The following values are all machine-learning estimates of the named functional's results, rather than calculations or measurements. Some random noise has been added.

For a film of Pb(001) on LiNbO3(11-20) (lithium niobate structure) with a sheet density of 7.3e14 Cl atoms per cm² at the interface (remark: this method failed a lab check: a work of adhesion's change between two substrates), the ML-predicted r2SCAN+rVV10 relaxed separation energy per unit area is about 0.45 J/m².
As for the C interstitial placed at the Sb-on-Si(111) interface (remark: an idealized interface), the dopant segregation energy (best interface site relative to the semiconductor interior, negative if the interface is preferred) with ML-predicted r2SCAN comes out at about -1.2 eV.
In this work, the relaxed interfacial work of separation for Au(001) on C-ended tungsten carbide-type WC(0001) with 6.8e14 atoms/cm² of O trapped beneath the film (remark: not checked against measurements) at the ML-predicted r2SCAN level is 0.5 J/m².
With the ML-predicted HSE06 functional, the attachment energy (one extra neutral interstitial joining a neutral cluster, positive if bound) for the F_i defect held at a cluster of two Be substituted next to a vacancy in Si (Fd-3m) works out to 3.11 eV.
We consider one Al atom in place of a host Si atom at an interface site in the Er/Si(111) stack (remark: an idealized interface), for which the ML-predicted r2SCAN segregation energy (energy change on moving the dopant from inside the semiconductor to its most stable interface site) is -0.97 eV.
The ML-predicted HSE06 value of the pair binding strength (energy by which the neutral pair lies below its separate neutral constituents) for a defect pair in SiGe (F-43m) with O at an interstitial site next to Fe at a site normally held by Ge is 0.59 eV.
As for the Au(111)/HfN(110) (rock salt structure) interface with B impurities at 9.7e14 cm⁻² (remark: not checked against measurements), the relaxed work of separation (impurity left on the energetically preferred surface) with ML-predicted r2SCAN comes out at 1.95 J/m².
[ML-predicted HSE06] The sequential binding energy (energy with which the preformed neutral cluster holds one further neutral interstitial) for a vacancy decorated with four Al on adjacent substitutional sites in Ge after capturing the Mn_i defect is 2.3 eV.
In the case of Au at a site normally held by Hf adjacent to a single Sc atom replacing Hf in Hf0.5Zr0.5O2 in hafnia's polar orthorhombic form, with Hf and Zr in alternate (001) planes, the neutral binding energy (referenced to the two isolated neutral defects, positive if pairing is favoured) from ML-predicted HSE06 is about 0.4 eV.
Based on ML-predicted HSE06, the total binding energy (neutral cluster relative to all its separate neutral parts, positive if bound) for the BeMg3V complex in germanium is estimated at 3.4 eV.
System: a complex of interstitial Ag and the Te_O substitutional defect at nearest-neighbour separation in monoclinic ZrO2; functional: ML-predicted HSE06; complex binding energy (sum of the two neutral formation energies minus that of the neutral pair): about 0.1 eV.
If ML-predicted HSE06 is used for Hf at an interstitial site held at a monovacancy with one B substituted in its first shell in Ge (Fd-3m), the resulting trap binding energy (last interstitial only, all species neutral, positive if trapped) is 3.84 eV.
Checked the ML-predicted r2SCAN interfacial dopant segregation energy for BaGe6 (relaxed from COD 4341768) on Si(110) with the Co interstitial at the interface (remark: an idealized interface) and got -1.2 eV.
